Calculated results with some random noise added

According to approximate DFT-HSE06, N on O's site next to Nb on Hf's site in monoclinic HfO2 (P21/c) has a transition level above valence band (-1/-2) of 5.06 eV.